Surrogate-model predictions for known or invented materials (not first-principles results):

| formula | symmetry | case | functional | average surface stress (fxx + fyy)/2 (positive in tension) [N/m] |
|---|---|---|---|---|
| tetragonal Gd2O2Sn | I4/mmm, No. 139 | (103) slab | ML-r2SCAN | 1.14 |
| orthorhombic Ge2MgSr3 | Ibam, No. 72 | (121) slab | ML-r2SCAN | 0.56 |
| triclinic Cs2I10PbTiZn | P-1, No. 2 | (10-2) slab | ML-r²SCAN+rVV10 | 0.06 |
| tetragonal CuMg3O4 | I4_1/acd, No. 142 | (110) slab | ML-r²SCAN+U | 3.19 |